Ni19Si12 (R-3m, No. 166) by ML-r²SCAN → mean interband ε″ (800–2500 nm) 39
Bi2Ni8InAlB (C2/m, No. 12) by ML-r²SCAN → mean interband ε″ (800–2500 nm) 49
Au2YCaGe2 (P-3m1, No. 164) by ML-r²SCAN → mean interband ε″ (800–2500 nm) 23
CaAsPIrPt (C2/m, No. 12) by ML-r²SCAN → mean interband ε″ (800–2500 nm) 23
Zn5Cu5La2 (Pmmm, No. 47) by ML-r²SCAN → mean interband ε″ (800–2500 nm) 43
Ca4Mg2Zn10Ag (C2/c) by ML-r²SCAN → mean interband ε″ (800–2500 nm) 56
RuCaPt (Pnma) by ML-r²SCAN → mean interband ε″ (800–2500 nm) 36
Ti6RhZn5 (Immm) by ML-r²SCAN → mean interband ε″ (800–2500 nm) 41
Au11Zn7CaBa5 (I2_12_12_1, No. 24) by ML-r²SCAN → mean interband ε″ (800–2500 nm) 39
Ta4NbSc (P4/mmm) by ML-r²SCAN → mean interband ε″ (800–2500 nm) 48
Sb2As4Pt3Au (P4/nmm, No. 129) by ML-r²SCAN → mean interband ε″ (800–2500 nm) 37
Bi3Pt3K2 (P6_3/mcm, No. 193) by ML-r²SCAN → mean interband ε″ (800–2500 nm) 20
Ru5WHf2B2 (P4/mbm, No. 127) by ML-r²SCAN → mean interband ε″ (800–2500 nm) 14
La8As4P3Si (R-3m) by ML-r2SCAN+rVV10 → mean interband ε″ (800–2500 nm) 9
Cr2Pt9Cu (P4/mmm) by ML-r²SCAN → mean interband ε″ (800–2500 nm) 65
Ir10Cu2Co4Ga15Ca5 (Imm2, No. 44) by ML-r²SCAN → mean interband ε″ (800–2500 nm) 42